rhombohedral Tl<sub>2</sub>CaSn<sub>2</sub>F<sub>8</sub> in R-3m, No. 166 | ML-r²SCAN+rVV10 | hole effective mass 3.4 m_e
triclinic GaTi<sub>3</sub>O<sub>6</sub> in P-1, No. 2 | ML-r²SCAN+U | ΔH<sub>f</sub> -2.92 eV atom⁻¹
rhombohedral Ca<sub>12</sub>Nb<sub>5</sub>Al<sub>11</sub>Zn<sub>3</sub>Si in R-3m, No. 166 | ML-r²SCAN | bulk modulus B 57 GPa
monolayer WSi2N4 on Ru(10-11) | ML-r²SCAN+rVV10 | W<sub>ad</sub> (unrelaxed) 0.61 J/m^2
orthorhombic Sr<sub>5</sub>WO<sub>8</sub> in Pnnm, No. 58 | ML-r²SCAN | bulk modulus B 93 GPa
Y3ScO6 in Ia-3, Mg on Y's site | ML-r²SCAN with HSE06 band edges (remark: further charges may be stable) | (0/-1) charge transition level above the VBM 1.15 eV
tetragonal Ba<sub>2</sub>(OH)<sub>2</sub>IBr in P4<sub>2</sub>/mnm, No. 136 | ML-HSE | predicted band gap 5.15 eV
glassy Zr<sub>0.51</sub>Al<sub>0.45</sub>Zn<sub>0.04</sub>O<sub>1.735</sub> | ML-r²SCAN+rVV10 (remark: a learned potential made the glass) | Young's modulus E 144 GPa
TlNaThSe3 in P-1 | ML-r²SCAN and r²SCAN+rVV10 | static ε<sub>r</sub> 17.3
KTa<sub>0.75</sub>Nb<sub>0.25</sub>O<sub>3</sub>/CaSnO<sub>3</sub> heterojunction, strained to SrTiO<sub>3</sub> (001) | an ML model of a dielectric-dependent hybrid+SOC (remark: this method failed a lab check) | conduction band lineup (CaSnO<sub>3</sub> measured from KTa<sub>0.75</sub>Nb<sub>0.25</sub>O<sub>3</sub>) 1.10 eV
In(101)/MgAl<sub>2</sub>O<sub>4</sub>(001) | ML-r²SCAN+rVV10 with HSE06 band edges | n-type SBH 2.96 eV
SrTi/amorphous HfO<sub>2</sub> gate stack | ML-r²SCAN (remark: a learned potential made the glass; this method failed a lab check) | effective work function 3.26 eV
N-doped Cu at 900 K | ML-r²SCAN | free energy of solute segregation to grain boundaries -0.56 eV
orthorhombic Cu<sub>13</sub>Si<sub>2</sub> (1 1 1) in Cmcm, No. 63 | ML-r²SCAN | surface energy σ 1.57 J/m^2
RuAl(110) on LiF(110) (rock salt structure) | ML-r²SCAN+rVV10 with HSE06 band edges | n-type SBH 5.74 eV
trigonal GeNiTeO<sub>6</sub> in P312, No. 149 | ML-r²SCAN+U (remark: without LO-TO splitting) | highest-frequency Γ mode without LO–TO splitting 738 cm-1
trigonal InTiSbO<sub>6</sub> in P-31c, No. 163 | ML-r²SCAN (remark: without LO-TO splitting) | highest-frequency Γ mode without LO–TO splitting 724 cm-1
YCuSeS in P21/c, Mg on Cu's site | ML-HSE (remark: further charges may be stable) | (+1/0) charge transition level above the VBM 1.78 eV
Sr<sub>0.5</sub>Ca<sub>0.5</sub>Zr<sub>0.5</sub>Ti<sub>0.5</sub>O<sub>3</sub>/NaTa<sub>0.75</sub>Nb<sub>0.25</sub>O<sub>3</sub> heterojunction, strained to NaTa<sub>0.75</sub>Nb<sub>0.25</sub>O<sub>3</sub> (001) | an ML model of a dielectric-dependent hybrid+SOC (remark: this method failed a lab check) | valence band lineup (Sr<sub>0.5</sub>Ca<sub>0.5</sub>Zr<sub>0.5</sub>Ti<sub>0.5</sub>O<sub>3</sub> measured from NaTa<sub>0.75</sub>Nb<sub>0.25</sub>O<sub>3</sub>) 0.07 eV
AgSnP in P-6m2 | ML-r²SCAN | ΔH<sub>f</sub> 0.14 eV atom⁻¹
La4CuAl3 in P4/mmm | ML-r²SCAN | bulk modulus B 52 GPa
Re(10-10)/1L-WSi<sub>2</sub>N<sub>4</sub> junction | ML-r²SCAN+rVV10 | W<sub>ad</sub> (unrelaxed) 0.52 J/m^2
PbZrO3/KTaO3 on SrTiO3(001) | an ML model of a dielectric-dependent hybrid+SOC (remark: this method failed a lab check) | conduction band lineup (KTaO<sub>3</sub> measured from PbZrO<sub>3</sub>) -0.49 eV
amorphous La44Si24Zr22Sc10 oxide | ML-r²SCAN+rVV10 (remark: a learned potential made the glass) | Young's modulus E 92 GPa